# Machine-learning estimates for real and hypothetical materials (not simulated directly)

Task: estimate the ML-DFT (r2SCAN) result for Sc₂Ru₁₂Ge₇ in No. 174.
Answer: ε2 at 2 eV excluding the intraband (Drude) term 24.3

Task: estimate the ML-DFT (r2SCAN) result for Co₂NiGaN in No. 123.
Answer: ε2 at 2 eV excluding the intraband (Drude) term 15.2

Q: What does ML-DFT (r2SCAN) give for Ca2Ga2Si in C2/m?
A: The ε2 at 2 eV excluding the intraband (Drude) term is 18.0.

Task: estimate the ML-DFT (r2SCAN) result for La₂Pt₄Sb₃In in No. 115.
Answer: ε2 at 2 eV excluding the intraband (Drude) term 17.0

Q: What does ML-r²SCAN+rVV10 give for Ca₂Sc₂Bi₂S in No. 139?
A: The ε2 at 2 eV excluding the intraband (Drude) term is 8.6.

Q: What does ML-DFT (r2SCAN) give for Mg₃Pd₂In₉ in No. 71?
A: The ε2 at 2 eV excluding the intraband (Drude) term is 27.1.

Task: estimate the ML-DFT (r2SCAN) result for RhCo₂Pt₂ in No. 1.
Answer: ε2 at 2 eV excluding the intraband (Drude) term 31.3

Q: What does ML-r²SCAN+rVV10 give for BaIn₁₆Sb₁₈Au₂ in No. 113?
A: The ε2 at 2 eV excluding the intraband (Drude) term is 14.6.

Task: estimate the ML-DFT (r2SCAN) result for MgZn₆Ge in No. 123.
Answer: ε2 at 2 eV excluding the intraband (Drude) term 18.8

Task: estimate the ML-DFT (r2SCAN) result for Mo2CoP in P21/m.
Answer: ε2 at 2 eV excluding the intraband (Drude) term 30.0

Task: estimate the ML-DFT (r2SCAN) result for Sc2Ir4GaSi3 in P-4m2.
Answer: ε2 at 2 eV excluding the intraband (Drude) term 18.0

Task: estimate the ML-DFT (r2SCAN) result for La₂AgAl₃Ge₄ in No. 115.
Answer: ε2 at 2 eV excluding the intraband (Drude) term 23.9

Q: What does ML-DFT (r2SCAN) give for UPaTi12B24Os in Pm?
A: The ε2 at 2 eV excluding the intraband (Drude) term is 22.0.

Task: estimate the ML-DFT (r2SCAN) result for Ba₂Ir₂Zn in No. 71.
Answer: ε2 at 2 eV excluding the intraband (Drude) term 14.7

Task: estimate the ML-DFT (r2SCAN) result for V₂MoCoIr₂Al₂ in No. 115.
Answer: ε2 at 2 eV excluding the intraband (Drude) term 28.2

Q: What does ML-DFT (r2SCAN) give for Ti₂Mo₃Al₅ in No. 65?
A: The ε2 at 2 eV excluding the intraband (Drude) term is 20.5.

Task: estimate the ML-DFT (r2SCAN) result for Pt₃Au₅ in No. 65.
Answer: ε2 at 2 eV excluding the intraband (Drude) term 16.6

Q: What does ML-DFT (r2SCAN) give for Nb₄Al₁₆VGa in No. 12?
A: The ε2 at 2 eV excluding the intraband (Drude) term is 26.8.

Q: What does ML-DFT (r2SCAN) give for Er₃Cu₄Si₄ in No. 71?
A: The ε2 at 2 eV excluding the intraband (Drude) term is 17.7.

Task: estimate the ML-DFT (r2SCAN) result for SrYRuSn in No. 38.
Answer: ε2 at 2 eV excluding the intraband (Drude) term 16.9

Task: estimate the ML-DFT (r2SCAN) result for Ca4As in C2/m.
Answer: ε2 at 2 eV excluding the intraband (Drude) term 6.08

Q: What does ML-DFT (r2SCAN) give for HfZn2Sn3Au12 in R-3?
A: The ε2 at 2 eV excluding the intraband (Drude) term is 21.2.

Task: estimate the ML-DFT (r2SCAN) result for Sr₂Ga₃Sn₄Ge in No. 115.
Answer: ε2 at 2 eV excluding the intraband (Drude) term 24.3

Task: estimate the ML-DFT (r2SCAN) result for YCo₂Ge₂ in No. 139.
Answer: ε2 at 2 eV excluding the intraband (Drude) term 12.0